Task: estimate the ML-r2SCAN+rVV10 result for LiMgCdAlTe₄ [I4̄].
Answer: static dielectric constant ε_0 8

Task: estimate the ML-r2SCAN result for the strontium tantalum tungsten oxide Sr₄Ta₂WO₁₂ [R3m].
Answer: static dielectric constant ε_0 60

Task: estimate the ML-HSE06+D3 result for Tm3Sc5O12 [Ia-3d].
Answer: static dielectric constant ε_0 19

Task: estimate the ML-r2SCANh result for HfV(PO4)3 [R3c].
Answer: static dielectric constant ε_0 14

Q: What does ML-r2SCANh give for HgZn4Si5N10 [I-4]?
A: The static dielectric constant ε_0 is 10.

Q: What does ML-r2SCAN+U and HSE06 give for the zirconium tin oxide Zr₉SnO₂₀ [C2/m]?
A: The static dielectric constant ε_0 is 26.

Q: What does ML-r2SCAN give for Cu₂SbAlTe₄ [I4̄2m]?
A: The static dielectric constant ε_0 is 19.

Task: estimate the ML-r2SCAN result for KBaB₃O₆ [P2₁].
Answer: static dielectric constant ε_0 7

Task: estimate the ML-r2SCAN0 result for ordered SrAgAs₀.₅P₀.₅ [P2].
Answer: static dielectric constant ε_0 19

Task: estimate the ML-r2SCAN and HSE06 result for Sc3Ga2H6RhO12 [C2/c].
Answer: static dielectric constant ε_0 11

Q: What does ML-r2SCAN+U and HSE06 give for ZnFeSi₂O₆ [P1]?
A: The static dielectric constant ε_0 is 7.

Task: estimate the ML-r2SCAN result for the indium niobium fluoride InNbF₆ [Ibam].
Answer: static dielectric constant ε_0 17